A fitted model's guesses for materials that may not exist.

## Cu₂Mn₃Ag₄ [C2/m, monoclinic]
ML-r2SCAN results
magnetisation: 0.00 T